Machine-learning estimates (not calculations).

1. CaTiO3 (R3c), interstitial H: an ML model of the study of a defect (r²SCAN, against HSE06's band edges) (remark: further charges may be stable) defect's formation energy in mid-gap, under the growth that favours it 0.29 eV
2. B$_{3}$BiO$_{6}$ (R$\bar{3}$), boron monovacancy, in the growth regime where the defect forms most readily: ML-r²SCAN with HSE06 band edges (remark: further charges may be stable) formation energy with Fermi level in mid gap 2.19 eV
3. RbTmO2 (R-3m), Sb on O's site, in the growth that favours it most: ML-r²SCAN with HSE06 band edges (remark: further charges may be stable) formation energy with Fermi level in mid gap 5.65 eV
4. boron carbide (Cm), phosphorus dopant on a carbon site, in the growth regime where the defect forms most readily: ML-r²SCAN with HSE06 band edges (remark: further charges may be stable) formation energy with Fermi level in mid gap 2.95 eV
5. Li2GaAlS4 (I-4), Ga vacancy, in the growth that favours it most: ML-r²SCAN+rVV10 with HSE06 band edges (remark: further charges may be stable) formation energy with Fermi level in mid gap 2.86 eV
6. SbAsO3 (P21/c), P on As's site, in the growth that favours it most: ML-r²SCAN+rVV10 with HSE06 band edges (remark: further charges may be stable) formation energy with Fermi level in mid gap 1.39 eV
7. LiSi2BO6 (C2), interstitial Si, in the growth that favours it most: ML-r²SCAN with HSE06 band edges (remark: further charges may be stable) formation energy with Fermi level in mid gap 5.02 eV
8. TaVO$_{5}$ (P2$_{1}$/c), titanium dopant on a tantalum site, in the growth regime where the defect forms most readily: ML-r²SCAN with HSE06 band edges (remark: further charges may be stable) formation energy with Fermi level in mid gap 1.01 eV
9. thoreaulite (SnTa$_{2}$O$_{6}$), chlorine dopant on an oxygen site, in the growth regime where the defect forms most readily: ML-r²SCAN with HSE06 band edges (remark: further charges may be stable) formation energy with Fermi level in mid gap 1.71 eV
10. Na2ThP2 (P-3m1), Nb on Th's site: an ML model of the study of a defect (r²SCAN, against HSE06's band edges) (remark: further charges may be stable) defect's formation energy in mid-gap, under the growth that favours it 1.66 eV
11. russellite bismuth tungstate, bromine dopant on an oxygen site: an ML model of the study of a defect (r²SCAN, against HSE06's band edges) (remark: further charges may be stable) defect's formation energy in mid-gap, under the growth that favours it 1.33 eV
12. Mg$_{3}$Nb$_{2}$O$_{8}$ (R$\bar{3}$m), niobium monovacancy, in the growth regime where the defect forms most readily: ML-r²SCAN with HSE06 band edges (remark: further charges may be stable) formation energy with Fermi level in mid gap 5.74 eV
13. pyrochlore lutetium stannate, aluminum dopant on a tin site, in the growth regime where the defect forms most readily: ML-r²SCAN with HSE06 band edges (remark: further charges may be stable) formation energy with Fermi level in mid gap 0.39 eV
14. ruthenium monosilicide (P2$_{1}$3), phosphorus dopant on a silicon site, in the growth regime where the defect forms most readily: ML-r²SCAN with HSE06 band edges (remark: further charges may be stable) formation energy with Fermi level in mid gap 0.53 eV
15. lanthanum copper oxysulfide (P4/nmm), erbium dopant on a copper site, in the growth regime where the defect forms most readily: ML-r²SCAN with HSE06 band edges (remark: further charges may be stable) formation energy with Fermi level in mid gap 4.66 eV
16. BaSrScNbO$_{6}$ (F$\bar{4}$3m), aluminum interstitial: an ML model of the study of a defect (r²SCAN, against HSE06's band edges) (remark: further charges may be stable) defect's formation energy in mid-gap, under the growth that favours it -0.41 eV